Surrogate-model predictions

{"compound": "RuSi(100)/BaZrO₃(100)", "method": "surrogate r²SCAN+rVV10", "work of separation [J m⁻²]": 1.6}
{"compound": "Ta₃Al₂C(110)/ScNi₂(110)", "method": "surrogate r²SCAN+rVV10", "work of separation [J m⁻²]": 4.4}
{"compound": "Re(0001)/SrY₂O₄(001)", "method": "surrogate r²SCAN+rVV10", "remark": "this method failed a lab check: work of separation", "work of separation [J m⁻²]": 1.5}
{"compound": "P63mc ZnO(10-10) on Pmn21 Cu2HgSiS4(110)", "method": "surrogate r²SCAN+rVV10", "work of separation [J m⁻²]": 0.7}
{"compound": "ScRh₃(100)/Mn₂Au(001)", "method": "surrogate r²SCAN+rVV10", "work of separation [J m⁻²]": 4.2}
{"compound": "SrSn(001)/CuGaS₂(101)", "method": "surrogate r²SCAN+rVV10", "remark": "this method failed a lab check: work of separation", "work of separation [J m⁻²]": 1.4}
{"compound": "NiSi(001)/Ir₂P(111)", "method": "surrogate r²SCAN+rVV10", "work of separation [J m⁻²]": 3.5}
{"compound": "InBi(102)/PdHg(101)", "method": "surrogate r²SCAN+rVV10", "work of separation [J m⁻²]": 1.2}
{"compound": "RuAl(110) on TaN-ended Ta2N(10−11) (ε-Fe2N structure)", "method": "surrogate r²SCAN+rVV10", "remark": "this method has passed no lab check, and failed one on pairs that react", "work of separation [J m⁻²]": 3.4}
{"compound": "Ge(111)/Rb₂O(100)", "method": "surrogate r²SCAN+rVV10", "work of separation [J m⁻²]": 0.6}
{"compound": "CaP(101̄0)/RbErO₂(101̄4)", "method": "surrogate r²SCAN+rVV10", "work of separation [J m⁻²]": 0.9}
{"compound": "Pm-3m TiIr3(110) on I-42d CuInS2(110)", "method": "surrogate r²SCAN+rVV10", "remark": "this method failed a lab check: work of separation", "work of separation [J m⁻²]": 2.8}